Estimates, from a fitted model

ML-estimated thermal conductivity κ [W/(m K)]
KAg3S2 | 0.47
Pr0.05Ce0.95O2 | 9
Rb2ZrTeO6 | 5.4
Sb3S4Cl | 1.0
Bi2Se (Pnnm, No. 58) | 0.8
SbSeV | 2.8
Ba3Ti2Se7 | 0.39
ordered Zn0.5Cd0.5SiAs2 (I-4, No. 82) | 4.7
MgZrTe3 | 1.1
GdGa8Pd4 | 18
GeS5 | 2.5
Cd(ScTe2)2 | 1.4
BaGa2SiSe6 | 0.65
Gd4Mg3Ru2Au3 | 12
Ho6CoSe2 | 1.4
La3AlS6 | 1.4
HoZnAgTe3 | 0.76
La4Bi2K | 0.9
In2Ru (Fddd, No. 70) | 4.4
NiGa3PdP2Os | 7.7
RbSe | 0.8
ScMn3Sb3 | 4.3
Ca2.9Fe0.1Al2Ge3O12H0.28 | 4.4
Cs0.8Na0.2InSe2 | 0.57
NdK4As2 (Pnnm, No. 58) | 0.9
ReCl | 14
K5Er3SiS9 | 1.3
TaSnTe | 6.2
YO3Nd | 2.5
LaGdYErSi4O14 | 2.4
SmBiO3 | 1.3
BeHgBr2Cl2 | 0.53